Machine-learning estimates for real and hypothetical materials.

We ran ML-r²SCAN on HfTiV<sub>7</sub>Ni<sub>11</sub> (P4/mmm, No. 123) and found that its sound velocity v<sub>T</sub> (shear mode) is 3.0 km/s. We ran ML-r2SCAN+D4 on triclinic SbSiTe4 (P-1, no. 2) and found that its net magnetic moment μ is 0.00 μ_B/atom. We ran ML-r²SCAN on a neutral S vacancy in LiMg2InS4 (I-42m) (S-rich) and found that its change in total magnetization is 0.0 μ_B. We ran ML-r2SCAN+rVV10 with HSE06 band edges on Ga on Ba's site in Ba3GaAs3 (R-3m) (in the growth that favours it most) (remark: further charges may be stable) and found that its ΔE<sub>f</sub>(q = +1) with the Fermi energy at the VBM is 1.2 eV. We ran ML-r²SCAN on Ba2Ge2Bi (C2/m) and found that its daylight transmittance of a 10 nm film is 31 %. When Ca<sub>2</sub>AlZnGe (P2<sub>1</sub>/m, No. 11) is calculated with ML-r²SCAN, the single-crystal elastic constant C33 is 87 GPa. When Be2MnF6 (C2/c) is calculated with ML-r2SCAN+U, the largest magnetic moment from the spin density integrated over an atomic sphere is 4.2 μ_B. We ran ML-r2SCAN + spin-orbit coupling on Ru(SO<sub>4</sub>)<sub>2</sub> (R3, No. 146) and found that its conduction-electron spin splitting is 2 meV. When Ru2AuGa3 (P4/mmm) is calculated with ML-r²SCAN, the longitudinal speed of sound is 4.7 km/s. We ran ML-r²SCAN on La<sub>2</sub>CuIr<sub>4</sub>Ga<sub>3</sub> (P-4m2, No. 115) and found that its spin polarization of the density of states at the Fermi level is 0 %. We ran ML-r2SCAN + spin-orbit coupling on BiGaTe<sub>3</sub> (P-31m, No. 162) and found that its CB spin-splitting coefficient α is 0.000 eV Å. We ran ML-r²SCAN on Cu<sub>2</sub>PdS<sub>3</sub> (Cc, No. 9) and found that its ħω_p,min is 2.6 eV. We ran ML-r2SCAN+rVV10 on Ba<sub>6</sub>Ag<sub>4</sub>SnBi<sub>9</sub> (C222, No. 21) and found that its Im ε<sub>inter</sub> at ħω = 2 eV is 13. We ran ML-r2SCAN+rVV10 on a tin(100) coating on VSi-terminated trivanadium silicide (001) (A15 structure) (remark: this method failed a lab check) and found that its contact angle θ is 0 °. When Cu<sub>5</sub>Ge<sub>2</sub> (R3m, No. 160) is calculated with ML-r²SCAN, the max. plasma freq. is 7.7 eV. We ran ML-r2SCAN+rVV10 shifted to the HSE06 gap on Gd<sub>6</sub>IrF<sub>10</sub> (P-1, No. 2) and found that its direct-transition absorption onset at α = 1 × 10⁴ cm⁻¹ is 1.0 eV. We ran ML-HSE on Sr<sub>8</sub>In<sub>3</sub>Bi<sub>7</sub>Rh<sub>2</sub> (Pm, No. 6) and found that its predicted E<sub>gap</sub> with SO coupling is 0.0 eV. We ran ML-r²SCAN on Pd6GeAl2 (Immm) and found that its daylight transmittance of a 10 nm film is 30 %. We ran ML-r2SCAN+U shifted to the HSE06 gap on Mg<sub>2</sub>MnO<sub>2</sub>(AlO<sub>3</sub>) (Pbam, No. 55) and found that its index of refraction along c at a wavelength of 589 nm is 1.9. We ran ML-r2SCAN+U on Cd<sub>2</sub>SrTeO<sub>6</sub> (P2<sub>1</sub>/c, No. 14) (evaluated at temperature T = 300 K) and found that its specific-heat-weighted anharmonic phonon linewidth in percent of frequency is 4.6. We ran ML-r2SCAN+U on SrBiVO<sub>5</sub> (I4<sub>1</sub>md, No. 109) and found that its c-axis hole mass m<sub>h</sub>,c is 2.5 mₑ. We ran ML-r²SCAN on La<sub>5</sub>RuGa<sub>2</sub> (Pbam, No. 55) and found that its Im ε<sub>inter</sub> at ħω = 1.25 eV is 31. When HfTaCl<sub>4</sub> (I4<sub>1</sub>md, No. 109) is calculated with ML-r²SCAN, the net magnetic moment μ is 0.00 μ_B/atom. We ran ML-r2SCAN with HSE06 band edges on Nd on Cd's site in CdGeO3 (R3c) (remark: further charges may be stable; 4f levels left out) and found that its (0/+) thermodynamic transition level below the conduction band edge is 0.0 eV.